Estimates, from a fitted model

Regarding Zn₁₁Gd₅, its ML-estimated Debye characteristic temperature is 240 K.